Surrogate-model predictions

Calculations on Au_i, q = -1 in YF3 [Pnma] (orthorhombic) with ML-predicted r2SCAN yield a migration barrier of 1.05 eV.
With ML-estimated HSE06, we obtain for the Sc-on-Hf substitution and the O interstitial on neighbouring sites in Hf0.5Zr0.5O2 in hafnia's polar orthorhombic form, with Hf and Zr in alternate (001) planes a fixed-charge binding energy (q = -3) of -0.04 eV.
Calculations on interstitial Ni beside Li in place of one Hf atom in monoclinic HfO2 [P21/c] with ML-predicted HSE06 (remark: shallow levels aren't counted) yield a +1/0 charge-state transition energy above the VBM of 1.02 eV.
Calculations on Ni on Si's site next to O on N's site in Si2N2O [Cmc21] with estimated HSE06 yield a reaction energy gain for Ni_Si(-1) + O_N(+1) → Ni_Si–O_N(0) of 1.85 eV.
With ML-r2SCAN, we obtain for the +4 state of diffusing Hf interstitials in GaP (zinc-blende) a migration barrier of 1.97 eV.
With surrogate HSE06, we obtain for the nearest-neighbour configuration of the Na-on-Ga substitution and substitutional P on the N site in wurtzite GaN [P63mc] a fixed-charge binding energy (q = +2) of 2.74 eV.
With ML-HSE06, we obtain for the 1NN complex of the As-on-O substitution with As on the In sublattice in crystalline InGaZnO4, with Ga and Zn ordered in rows a pair binding energy (As_In(+2) + As_O(0) → As_In–As_O(+2)) of 0.89 eV.
Calculations on a single Be interstitial directly beside Sr on the Al sublattice in wurtzite AlN with ML-HSE06 (remark: shallow levels aren't counted) yield a ε(+2/+1) − E_V of 0.25 eV.
With ML-predicted HSE06, we obtain for the first-neighbour pair formed by Ag at a site normally held by Ge and an extra N atom between lattice sites in zinc-blende SiGe (an ordered alloy) (remark: shallow levels aren't counted) a transition level above valence band (0/-1) of 0.52 eV.
With ML-estimated HSE06, we obtain for a complex of the Zr-on-In substitution and a single Na atom replacing In at nearest-neighbour separation in CuAu-I ordered InGaAs2 [P-4m2] (an ordered alloy) a fixed-charge binding energy (q = -1) of 0.57 eV.
Calculations on C on Ga's site next to interstitial F in zinc-blende GaAs [F-43m] with ML-predicted HSE06 yield a fixed-charge binding energy (q = +2) of 0.37 eV.
Calculations on the B_Si-F_Si complex in 4H-SiC with surrogate HSE06 yield a complex binding energy, B_Si(-1) + F_Si(0) → B_Si–F_Si(-1) of 0.62 eV.